| crystal | space group | method | conduction spin splitting [meV] |
|---|---|---|---|
| TaBrO$_{2}$F$_{6}$ | P2/c, monoclinic | ML-r2SCAN+SOC | 0.0 |
| CrO$_{3}$ | Amm2, orthorhombic | ML-r2SCAN+SOC | 0.1 |
| Rb2Ti2Ge2O7 | P4322 | ML-r2SCAN+SOC | 0.1 |
| Sr$_{6}$Na$_{2}$Si$_{4}$S$_{15}$ | P2$_{1}$/c, monoclinic | ML-r2SCAN+SOC | 0.0 |
| VCuCs$_{2}$Cl$_{6}$ | P$\bar{3}$m1, trigonal | ML-r2SCAN+SOC | 0.0 |
| RuSeS | Fdd2, orthorhombic | ML-r2SCAN+SOC | 0.7 |
| CaGdAsH2 | Cmcm | ML-r2SCAN+SOC | 0.0 |
| BaH$_{2}$F$_{4}$ | Fddd, orthorhombic | ML-r2SCAN+SOC | 0.0 |